Estimates, from a fitted model

ML-estimated elastic stiffness constant C13 [GPa]:
YMgSi₄N₇: 112
Gd-Lu compound Gd₀.₀₃Lu₀.₉₇: 25.2
Ca-Al-Ga compound CaAl₀.₂₄Ga₃.₇₆: 34.0
Ti₀.₉₂N₀.₀₈B₁.₉₇ (P6/mmm): 100
Sb₀.₀₄Bi₁.₉₆Te₃: 25.0
potassium calcium chloride: 11.9
tin antimonide Sn₀.₉Sb₀.₁: 33.1
Si2Ru: 104
calcium carbide CaC₃: 25.5
F₂: 2.73
sodium carbide NaC₃: 14.0
gallium manganese praseodymium silicide Ga₂Mn₃Pr₃Si: 43.2
Cr3Mo: 54
GaPSe4: 22.4